At the ML-RPBE level, a (10-10)-oriented surface of RhSiTe [#164] shows a DFT-RPBE CO adsorption energy of -0.9 eV.